Task: estimate the ML-r²SCAN result for Li₄Bi₂O₅ (P6₂).
Answer: static dielectric constant κ 10.2

Q: What does ML-r²SCAN+U+rVV10 and HSE06 give for InF₅ (Pbcm)?
A: The static dielectric constant κ is 5.99.

Task: estimate the ML-r²SCAN result for TiHfO₄ (I-4m2).
Answer: static dielectric constant κ 41.0

Q: What does ML-r²SCAN give for Sr₂ZrO₄ (P4₂/mmc)?
A: The static dielectric constant κ is 29.8.

Q: What does ML-r²SCAN give for Mg₃Ta₂O₈ (C2/c)?
A: The static dielectric constant κ is 11.1.

Q: What does ML-r²SCAN and r²SCAN+rVV10 give for Hf7Pd4CO20 (P-4)?
A: The static dielectric constant κ is 23.7.

Task: estimate the ML-r²SCAN+U, with HSE06's ε∞ result for KLiSbHO₄ (I-4).
Answer: static dielectric constant κ 6.6

Task: estimate the ML-r²SCAN result for AcMg₄V₂N₇ (P2₁2₁2₁).
Answer: static dielectric constant κ 16.7

Task: estimate the ML-r²SCAN and r²SCAN+rVV10 result for AgCu2Br3 (Cmcm).
Answer: static dielectric constant κ 7.5

Q: What does ML-r²SCAN+U and HSE06 give for K₂Mn₃F₈ (Cmmm)?
A: The static dielectric constant κ is 8.2.

Q: What does ML-r²SCAN give for C₂₄H₂₈N₄O₁₄ (P1)?
A: The static dielectric constant κ is 4.23.

Q: What does ML-r²SCAN give for HgGa₂Se₃ (P2₁/m)?
A: The static dielectric constant κ is 10.3.

Q: What does ML-HSE06 give for bismuth orthoborate (BiBO₃) (P2/c)?
A: The static dielectric constant κ is 22.8.

Q: What does ML-r²SCAN and r²SCAN+rVV10 give for Ca₄PtSe₂S₃O (P3m1)?
A: The static dielectric constant κ is 14.7.

Task: estimate the ML-r²SCAN+U and PBEsol+U result for Zn₃NiH₆ (P2₁/c).
Answer: static dielectric constant κ 20.0

Q: What does ML-r²SCAN+rVV10 and HSE06 give for Y₁₂Al₈Zn₅Se₃₅ (Cm)?
A: The static dielectric constant κ is 12.3.